Learned estimates of DFT results for real and hypothetical materials (not first-principles results)

According to ML-r2SCAN+D3, amorphous S-Sb-Te-Si (28 at.% Sb, 18 at.% Te and 13 at.% Si, balance S) (remark: a learned potential made the glass) has a formation energy E_f of -0.3 eV/atom.

According to ML-r2SCAN+D3, amorphous Se-Te-As (33 at.% Te and 22 at.% As, balance Se) (remark: a learned potential made the glass) has a formation energy E_f of 0.0 eV/atom.

According to ML-r2SCAN+D3, amorphous Te-Ga-Se (20 at.% Ga and 17 at.% Se, balance Te) (remark: a learned potential made the glass) has a formation energy E_f of -0.1 eV/atom.

At the ML-r2SCAN+D3 level, amorphous Te-As-Se-Ge (6 at.% As, 6 at.% Se and 5 at.% Ge, balance Te) (remark: a learned potential made the glass) shows a formation energy E_f of 0.1 eV/atom.

At the ML-r²SCAN level, amorphous Mg55Si45 oxide (remark: a learned potential made the glass) shows a formation energy E_f of -2.9 eV/atom.

According to ML-r²SCAN, amorphous Si₂₇.₅Y₈.₅Al₂.₇O₃₉.₈N₂₁.₄ (remark: a learned potential made the glass) has a formation energy E_f of -2.4 eV/atom.

At the ML-r²SCAN level, amorphous Sc49Si33Al18 oxide (remark: a learned potential made the glass) shows a formation energy E_f of -3.3 eV/atom.

According to ML-r²SCAN, amorphous tellurium scandium yttrium titanium oxide (Te₀.₆₁Sc₀.₂₂Y₀.₀₉Ti₀.₀₈O₁.₈₄₅) (remark: a learned potential made the glass) has a formation energy E_f of -2.1 eV/atom.

According to ML-r²SCAN, amorphous silicon lanthanum tantalum oxide (Si₀.₄₇La₀.₃₁Ta₀.₂₂O₁.₉₅₅) (remark: a learned potential made the glass) has a formation energy E_f of -3.2 eV/atom.

According to ML-r²SCAN, amorphous Si₂₆.₄Y₈Sc₃.₈O₄₄.₅N₁₇.₃ (remark: a learned potential made the glass) has a formation energy E_f of -2.6 eV/atom.

At the ML-r²SCAN level, a-Al2O3–Y2O3–SiO2–TiO2 (28.5 mol% Al2O3, 25.4 mol% Y2O3, 29.2 mol% SiO2, 16.9 mol% TiO2) (remark: a learned potential made the glass) shows a formation energy E_f of -3.3 eV/atom.

At the ML-r²SCAN level, amorphous Al-Mg-Si-O (cation ratio Al:Mg:Si = 76:18:6) (remark: a learned potential made the glass) shows a formation energy E_f of -3.1 eV/atom.

At the ML-r²SCAN level, a-MgO–SiO2–TiO2 (67 mol% MgO, 26 mol% SiO2, 7 mol% TiO2) (remark: a learned potential made the glass) shows a formation energy E_f of -2.9 eV/atom.

At the ML-r2SCAN+D3 level, amorphous Se-Te-Ga-Ge (28 at.% Te, 6 at.% Ga and 6 at.% Ge, balance Se) (remark: a learned potential made the glass) shows a formation energy E_f of 0.0 eV/atom.

According to ML-r²SCAN, amorphous Al42Si32Ta26 oxynitride with 33% N (remark: a learned potential made the glass) has a formation energy E_f of -2.3 eV/atom.

According to ML-r²SCAN, amorphous Si62Sc22Al16 oxynitride with 25% N (remark: a learned potential made the glass) has a formation energy E_f of -2.6 eV/atom.